Surrogate-model predictions

estimated HSE06 gives the nearest-neighbour pair of the Sn-on-Al substitution and F at a site normally held by O in rhombohedral LaAlO3 a binding energy (positive if they attract) (F_O(+1) + Sn_Al(+1) → F_O–Sn_Al(+2)) of -0.2 eV.
ML-HSE06 gives a nearest-neighbor pair of an extra, interstitial H atom and substitutional Zn on the W sublattice in 2H-WSe2 in P63/mmc a binding energy with pair and constituents neutral of 1.66 eV.
estimated HSE06 predicts that Al in place of one B atom paired with F at a N site in h-BN (remark: shallow levels aren't counted) has a -1/-2 level relative to the VBM of 5.38 eV.
estimated r2SCAN predicts that Nb substituting Ga and migrating via a Ga vacancy in charge state -1 in zinc-blende GaSb has a rate-limiting migration barrier of 1.76 eV.
ML-estimated HSE06 predicts that As on Si's site next to interstitial N in low quartz (SiO2) has a Fermi-level-dependent binding energy at mid-gap of 2.51 eV.
surrogate HSE06 gives calcium on the hafnium site next to tungsten in place of one hafnium atom in o-HfO2 in Pca21 a binding energy (positive if they attract) (between neutral defects) of 5.13 eV.
estimated HSE06 predicts that a nearest-neighbor pair of sulfur substituting for oxygen and lithium at a magnesium site in rock-salt MgO has a binding energy of the neutral pair of 1.33 eV.
ML-estimated HSE06 gives a single Na interstitial paired with interstitial F at nearest-neighbour distance in 4H-SiC a fixed-charge binding energy for F_i(+1) + Na_i(+1) → F_i–Na_i(+2) of 0.13 eV.
ML-predicted HSE06 predicts that the Cr_i defect next to C at a site normally held by Ga in wurtzite GaN (remark: shallow levels aren't counted) has a thermodynamic charge transition level (+1/0) from the valence band of 3.02 eV.
ML-estimated r2SCAN gives the Fe interstitial in charge state +3 in bixbyite Sc2O3 a migration barrier of 1.51 eV.
ML-predicted HSE06 gives the Te_O-Cr_i pair in monoclinic Ga2O3 a binding energy when E_F lies at the conduction band's bottom of 0.36 eV.
surrogate HSE06 gives a complex of the Ba-on-Al substitution and one O atom in an interstitial position at nearest-neighbour separation in α-Al2O3 (remark: shallow levels aren't counted) a transition level above valence band (-1/-3) of 4.69 eV.
ML-estimated HSE06 gives the Al_Zn-Ta_Zn complex in wurtzite ZnO (remark: shallow levels aren't counted) a thermodynamic charge transition level (+4/+3) from the valence band of 1.39 eV.
surrogate HSE06 predicts that interstitial Cl with the Mg-on-Ge substitution as its nearest neighbour in tetragonal GeO2 has a binding energy (attraction positive) for Mg_Ge(-2) + Cl_i(+1) → Mg_Ge–Cl_i(-1) of 1.68 eV.
ML-HSE06 predicts that F at a site normally held by O and substitutional Ca on the Si site side by side in zircon (ZrSiO4) has a binding energy (positive if they attract) (Ca_Si(-2) + F_O(+1) → Ca_Si–F_O(-1)) of 1.84 eV.
ML-HSE06 gives Ag on In's site next to interstitial H in crystalline InGaZnO4, with Ga and Zn ordered in rows an energy lowering upon pairing, Ag_In(-2) + H_i(+1) → Ag_In–H_i(-1) of 1.32 eV.